Estimated by a model fitted to DFT

formula & functional & remark & work per unit area to separate the interface into two free surfaces [J/m2] \\
\hline
Pm-3m NbO(100) on F-43m VFeSb(100) & surrogate r²SCAN+rVV10 & this method failed a lab check: work of separation & 3.55 \\
rhombohedral NaYS2(0001)/cubic Ge(100) interface & surrogate r²SCAN+rVV10 & - & 0.46 \\
orthorhombic Mo2C(010)/hexagonal GaN(10-10) interface & surrogate r²SCAN+rVV10 & this method failed a lab check: work of separation & 3.18 \\
trigonal Ta2N(0001)/tetragonal Ir3Si(101) interface & surrogate r²SCAN+rVV10 & - & 6.68 \\